Machine-learning estimates, not calculations

Q: What does ML-estimated r2SCAN+rVV10 give for an antimony(0001)/potassium bromide (110) stack (remark: this method failed a lab check: a work of adhesion's change between two substrates)?
A: The W_sep is 0.23 J m-2.

Q: What does ML-estimated r2SCAN+rVV10 give for Fm-3m Rh(100) on P43212 Cu2S(101) (remark: this method failed a lab check: work of separation)?
A: The W_sep is 2.75 J m-2.

Q: What does ML-estimated r2SCAN+rVV10 give for MgAu(110) (Pm-3m) grown on trinickel phosphide (101) (I-4)?
A: The W_sep is 2.28 J m-2.

Task: estimate the ML-estimated r2SCAN+rVV10 result for P-31m Ta2N(0001) on Fm-3m Co2FeAl(111).
Answer: W_sep 5.51 J m-2

Task: estimate the ML-estimated r2SCAN+rVV10 result for Pm-3m HoRh(100) on Fm-3m NbN(100).
Answer: W_sep 2.93 J m-2

Task: estimate the ML-estimated r2SCAN+rVV10 result for indium(001) (I4/mmm) grown on LaCuO3(01-12) (R-3c).
Answer: W_sep 3.36 J m-2

Task: estimate the ML-estimated r2SCAN+rVV10 result for an indium(101)/sodium chloride (001) stack (remark: this method failed a lab check: a work of adhesion's change between two substrates).
Answer: W_sep 0.27 J m-2

Q: What does ML-estimated r2SCAN+rVV10 give for titanium trialuminide (001) (I4/mmm) grown on platinum(111) (Fm-3m)?
A: The W_sep is 5.13 J m-2.

Q: What does ML-estimated r2SCAN+rVV10 give for P-3m1 SiTe2(0001) on Pnma PdGe(111)?
A: The W_sep is 1.12 J m-2.

Q: What does ML-estimated r2SCAN+rVV10 give for a strontium(001)/calcium titanate (001) stack (remark: this method failed a lab check: a work of adhesion's change between two substrates)?
A: The W_sep is 1.03 J m-2.

Task: estimate the ML-estimated r2SCAN+rVV10 result for Y(0001) on MgF2(100) (rutile structure) (remark: this method failed a lab check: a work of adhesion's change between two substrates).
Answer: W_sep 0.79 J m-2

Q: What does ML-estimated r2SCAN+rVV10 give for niobium-germanium(111) (Pm-3n) grown on dysprosium(10-11) (P63/mmc)?
A: The W_sep is 3.05 J m-2.

Q: What does ML-estimated r2SCAN+rVV10 give for dicobalt silicide (101) (Pnma) grown on ytterbium disilicide (10-11) (P6/mmm)?
A: The W_sep is 3.43 J m-2.

Task: estimate the ML-estimated r2SCAN+rVV10 result for niobium diarsenide (10-1) (C2/m) grown on SrMg2As2(10-11) (P-3m1) (remark: this method failed a lab check: work of separation).
Answer: W_sep 0.65 J m-2

Task: estimate the ML-estimated r2SCAN+rVV10 result for yttrium disilicide (10-10) (P6/mmm) grown on diniobium carbide (011) (Pnma).
Answer: W_sep 2.58 J m-2

Q: What does ML-estimated r2SCAN+rVV10 give for Im-3m W(111) on P-3m1 Sm2O2S(0001) (remark: this method failed a lab check: work of separation)?
A: The W_sep is 2.3 J m-2.